# Learned estimates of DFT results for materials that may not exist (not calculations)

ML-r2SCAN predicts that InAl$_2$F$_9$ in P321 has an estimated direct band gap of 6.57 eV.
ML-HSE06 predicts that Ca$_8$Cr$_7$SbF$_{40}$ in P$\bar{1}$ has an estimated direct band gap of 4.62 eV.
ML-r2SCAN predicts that pyrochlore gadolinium ruthenate has an estimated direct band gap of 0.31 eV.
ML-r2SCAN gives NaZnSnSb in P2$_1$ an estimated direct band gap of 0.60 eV.
ML-r2SCAN predicts that KEu(CO3)2 in C2/c has an estimated direct band gap of 0.44 eV.
ML-HSE06 predicts that C$_{12}$H$_{19}$NO$_6$ in P2$_1$ has an estimated direct band gap of 5.49 eV.
ML-HSE06 predicts that SrAlZn$_2$CdF$_{11}$ in C2 has an estimated direct band gap of 6.73 eV.
ML-r2SCAN+rVV10 gives YC$_3$N$_5$ in C2/m an estimated direct band gap of 2.82 eV.